Crystal, Functional, Remark, Effective work function [eV]
"crystalline Ba3RhN4 on a-HfSiO4, with 4.5 O/nm² at the interface", ML-DFT (r2SCAN), a learned potential made the glass; this method failed a lab check, 4.10
crystalline IrMo on a-SiO2, ML-DFT (r2SCAN), a learned potential made the glass; this method failed a lab check, 4.61
IrAl on a-Al2O3, ML-DFT (r2SCAN), a learned potential made the glass; this method failed a lab check, 4.18
Sr3Au on a-SiO2, ML-DFT (r2SCAN), a learned potential made the glass; this method failed a lab check, 2.89